Estimated by a model fitted to DFT

## monoclinic ZrO$_2$, In-N pair (InZr–NO)
surrogate HSE06 results
complex binding energy ((In$_{\mathrm{Zr}}$–N$_{\mathrm{O}}$) (q = +6) from In$_{\mathrm{Zr}}$ (q = +1) + N$_{\mathrm{O}}$ (q = +5), > 0 is attractive): 1.26 eV

## InP, N-Na pair (N$_{\mathrm{P}}$–Na$_{\mathrm{i}}$)
ML-estimated HSE06 results
complex binding energy (Fermi energy at the valence band edge, > 0 is attractive): -0.01 eV

## bixbyite In2O3 in Ia-3, K on In's site next to interstitial O
surrogate HSE06 results
complex binding energy (Fermi level at the host's own trapped hole's level, > 0 is attractive): 1.06 eV

## 2H-MoS$_2$ in #194, F-Mn pair (FS–MnMo)
estimated HSE06 results
complex binding energy (neutral pair from neutral constituents, > 0 is attractive): 0.64 eV

## hexagonal BN, Cl-Sn pair (ClN–SnB)
ML-HSE06 results
complex binding energy (neutral pair from neutral constituents, > 0 is attractive): 3.37 eV

## monoclinic HfO2 in P21/c, Br on O's site next to Y on Hf's site
ML-HSE06 results
complex binding energy ((Br$_{\mathrm{O}}$–Y$_{\mathrm{Hf}}$) (q = 0) from Br$_{\mathrm{O}}$ (q = +1) + Y$_{\mathrm{Hf}}$ (q = -1), > 0 is attractive): 0.49 eV

## α-quartz SiO2 in P3221, interstitial C next to interstitial Si
estimated HSE06 results
complex binding energy (neutral pair from neutral constituents, > 0 is attractive): 4.74 eV

## AlN, Ca-Mn pair (CaAl–MnAl)
surrogate HSE06 results
complex binding energy (neutral pair from neutral constituents, > 0 is attractive): 1.13 eV

## 4H-SiC in #186, O-Zn pair (OC–ZnC)
ML-predicted HSE06 results
complex binding energy ((O$_{\mathrm{C}}$–Zn$_{\mathrm{C}}$) (q = 0) from O$_{\mathrm{C}}$ (q = +2) + Zn$_{\mathrm{C}}$ (q = -2), > 0 is attractive): 2.45 eV

## α-Al2O3 in R-3c, As on O's site next to F on O's site
surrogate HSE06 results
complex binding energy ((As$_{\mathrm{O}}$–F$_{\mathrm{O}}$) (q = +4) from As$_{\mathrm{O}}$ (q = +3) + F$_{\mathrm{O}}$ (q = +1), > 0 is attractive): -0.67 eV

## Ge, Mo-P pair (MoGe–PGe)
surrogate HSE06 results
complex binding energy (Fermi energy at the conduction band edge, > 0 is attractive): 0.44 eV

## rutile GeO$_2$ in #136, Mg-H pair (Mg$_{\mathrm{Ge}}$–H$_{\mathrm{i}}$)
estimated HSE06 results
complex binding energy (neutral pair from neutral constituents, > 0 is attractive): 3.94 eV

## InGaZnO4 in P2/m, Ca on In's site next to Si on Ga's site, an ordered alloy
ML-predicted HSE06 results
complex binding energy ((Ca$_{\mathrm{In}}$–Si$_{\mathrm{Ga}}$) (q = +1) from Ca$_{\mathrm{In}}$ (q = 0) + Si$_{\mathrm{Ga}}$ (q = +1), > 0 is attractive): 0.21 eV

## cubic BAs, Mg-Ti pair (MgB–TiB)
estimated HSE06 results
complex binding energy (neutral pair from neutral constituents, > 0 is attractive): 1.53 eV

## wurtzite GaN in P63mc, interstitial Be next to interstitial Ga
ML-estimated HSE06 results
complex binding energy (neutral pair from neutral constituents, > 0 is attractive): 0.7 eV

## fluorite CaF$_2$, O-Ta pair (OF–TaCa)
ML-predicted HSE06 results
complex binding energy ((O$_{\mathrm{F}}$–Ta$_{\mathrm{Ca}}$) (q = 0) from O$_{\mathrm{F}}$ (q = -1) + Ta$_{\mathrm{Ca}}$ (q = +1), > 0 is attractive): 1.13 eV

## beta-Si$_3$N$_4$, As-vacancy pair (AsSi–VN)
surrogate HSE06 results
complex binding energy ((As$_{\mathrm{Si}}$–V$_{\mathrm{N}}$) (q = -3) from As$_{\mathrm{Si}}$ (q = -1) + V$_{\mathrm{N}}$ (q = -2), > 0 is attractive): 2.04 eV

## diamond cubic Si in Fd-3m, interstitial Cr next to interstitial H
ML-HSE06 results
complex binding energy ((Cr$_{\mathrm{i}}$–H$_{\mathrm{i}}$) (q = +1) from Cr$_{\mathrm{i}}$ (q = +1) + H$_{\mathrm{i}}$ (q = 0), > 0 is attractive): 1.21 eV

## 2H-WS$_2$, C-Cr pair (C$_{\mathrm{S}}$–Cr$_{\mathrm{i}}$)
estimated HSE06 results
complex binding energy (neutral pair from neutral constituents, > 0 is attractive): 2.95 eV

## cuprite (Cu$_2$O), Li-vacancy pair (LiCu–VCu)
estimated HSE06 results
complex binding energy (Fermi energy at the conduction band edge, > 0 is attractive): 0.1 eV

## ZnO, K substituting for Zn next to Li substituting for Zn
ML-HSE06 results
complex binding energy ((K$_{\mathrm{Zn}}$–Li$_{\mathrm{Zn}}$) (q = -1) from K$_{\mathrm{Zn}}$ (q = -1) + Li$_{\mathrm{Zn}}$ (q = 0), > 0 is attractive): 0.65 eV

## beta-Ga$_2$O$_3$ in #12, Nb-H pair (Nb$_{\mathrm{Ga}}$–H$_{\mathrm{i}}$)
surrogate HSE06 results
complex binding energy (Fermi energy at mid-gap, > 0 is attractive): -0.64 eV

## zinc-blende SiGe in F-43m, Bi on Si's site next to Ga on Ge's site, an ordered alloy
ML-estimated HSE06 results
complex binding energy (neutral pair from neutral constituents, > 0 is attractive): 1.69 eV

## zircon-type HfSiO$_4$, Cl-Na pair (ClO–NaSi)
estimated HSE06 results
complex binding energy ((Cl$_{\mathrm{O}}$–Na$_{\mathrm{Si}}$) (q = +3) from Cl$_{\mathrm{O}}$ (q = +1) + Na$_{\mathrm{Si}}$ (q = +2), > 0 is attractive): 1.38 eV

## GaAs, Sn-Li pair (Sn$_{\mathrm{Ga}}$–Li$_{\mathrm{i}}$)
estimated HSE06 results
complex binding energy ((Sn$_{\mathrm{Ga}}$–Li$_{\mathrm{i}}$) (q = 0) from Sn$_{\mathrm{Ga}}$ (q = +1) + Li$_{\mathrm{i}}$ (q = +1) + 2 e⁻, > 0 is attractive): -0.05 eV

## HfZrO$_4$ in #7, Sr-O pair (Sr$_{\mathrm{Hf}}$–O$_{\mathrm{i}}$), an ordered alloy
ML-HSE06 results
complex binding energy ((Sr$_{\mathrm{Hf}}$–O$_{\mathrm{i}}$) (q = 0) from Sr$_{\mathrm{Hf}}$ (q = 0) + O$_{\mathrm{i}}$ (q = 0), > 0 is attractive): 1.46 eV

## C in Fd-3m, vacancy of C next to interstitial F
ML-HSE06 results
complex binding energy ((V$_{\mathrm{C}}$–F$_{\mathrm{i}}$) (q = -2) from V$_{\mathrm{C}}$ (q = -1) + F$_{\mathrm{i}}$ (q = -1), > 0 is attractive): 2.84 eV

## rhombohedral LaAlO3 in R-3c, Mg on La's site next to Sc on La's site
ML-estimated HSE06 results
complex binding energy (neutral pair from neutral constituents, > 0 is attractive): 0.16 eV

## ZrSiO$_4$ in #141, Mn-Zn pair (MnSi–ZnZr)
ML-predicted HSE06 results
complex binding energy (neutral pair from neutral constituents, > 0 is attractive): 2.17 eV

## rutile TiO$_2$, Si-N pair (Si$_{\mathrm{O}}$–N$_{\mathrm{i}}$)
estimated HSE06 results
complex binding energy ((Si$_{\mathrm{O}}$–N$_{\mathrm{i}}$) (q = +1) from Si$_{\mathrm{O}}$ (q = +2) + N$_{\mathrm{i}}$ (q = -1), > 0 is attractive): 1.55 eV

## zinc-blende ZnS in #216, Ti-Cr pair (Ti$_{\mathrm{Zn}}$–Cr$_{\mathrm{i}}$)
estimated HSE06 results
complex binding energy ((Ti$_{\mathrm{Zn}}$–Cr$_{\mathrm{i}}$) (q = +3) from Ti$_{\mathrm{Zn}}$ (q = +2) + Cr$_{\mathrm{i}}$ (q = +1), > 0 is attractive): -0.77 eV

## 2H-WSe2 in P63/mmc, Br on Se's site next to C on Se's site
ML-predicted HSE06 results
complex binding energy (Fermi energy at the conduction band edge, > 0 is attractive): 0.94 eV